amorphous La54Mo22Mg17In7 oxide by ML-r2SCAN+rVV10 (remark: a learned potential made the glass) → formation energy E_f -3.1 eV atom⁻¹
amorphous gallium-antimony-sulfur (13 at.% Ga, 34 at.% Sb and 53 at.% S) by ML-r2SCAN+rVV10 (remark: a learned potential made the glass) → formation energy E_f -0.3 eV atom⁻¹
amorphous TaH (2.145 g/cc) by ML-r2SCAN+rVV10 (remark: a learned potential made the glass) → formation energy E_f 0.1 eV atom⁻¹
amorphous Y89Si11 oxide by ML-r2SCAN+rVV10 (remark: a learned potential made the glass) → formation energy E_f -3.8 eV atom⁻¹